Within ML-DFT-HSE06, CuFe8Ga7Te8O48 [P312] is found to have a formation energy of -1.33 eV/atom.
Within ML-r²SCAN+U, monoclinic MnZnAc2Sr2O8 [#12] is found to have a formation energy of -2.97 eV/atom.
orthorhombic InRuCa3P4 [#18] was studied in ML-DFT-r2SCAN, where its formation energy equals -0.94 eV/atom.
Within ML-DFT-r2SCAN, rhombohedral Cr12SrB6 [#166] is found to have a formation energy of -0.03 eV/atom.